Crystal; Symmetry; Functional; Static dielectric constant
PdRhSeO4F3; P-1; ML-r²SCAN; 7.9
Nb2FePtSn2; I-42d; ML-r²SCAN; 37.8
Pr2V2PdPbO12; R-3m; ML-r²SCAN and HSE06; 15.3
RbBiO2; C2/c; ML-r²SCAN; 11.0
Y2NbAu3Se5O2; C2/c; ML-r²SCAN and r²SCAN+rVV10; 17.0
CaFeF5; P21/c; ML-r²SCAN+U and HSE06; 7.5
SbAsS5; P1; ML-r²SCAN and r²SCAN+rVV10; 8.8
SrErF5; P21/c; ML-r²SCAN and r²SCAN+rVV10; 8.8
scandium pyrosilicate; P21/c; ML-r²SCANh; 9.9
La3NbO7; C2221; ML-r²SCAN; 34.8
ZrMoO2F6; Amm2; ML-r²SCAN+U and HSE06; 8.0
La2Pu2O7; Fd-3m; ML-r²SCAN, with HSE06's ε∞; 21.6
Y4Se2SN2; P21; ML-r²SCANh; 15.1
Ca2BeSi2O7; P-421m; ML-r²SCAN; 9.1
Mg2Fe(CN)6; P-31m; ML-r²SCAN and HSE06; 5.51
NaInSi2Se6; C2/c; ML-r²SCAN; 11.7
DyBiSe3; R3m; ML-r²SCAN; 27.1
SrCr2O2(P2O7)2; P21/c; ML-r²SCAN+U and HSE06; 9.3
magnesium metaborate; P21/c; ML-r²SCAN; 10.8
Ba3(BO3)As; P63/mmc; ML-r²SCAN; 15.1
CaV4O10; P-1; ML-r²SCAN+U and HSE06; 13.7
W3MoTe4As4; Ibam; ML-r²SCAN and r²SCAN+rVV10; 18.4
Zn2PN3; Cc; ML-r²SCAN; 10.4
BBiO3; R3c; ML-r²SCAN; 26.4